{"compound": "lanthanum bismuth oxide La3BiO6", "space_group": "Cmc21", "system": "evaluated at temperature T = 300 K", "method": "ML-r2SCAN", "coherence contribution to lattice thermal conductivity in percent": 21.3}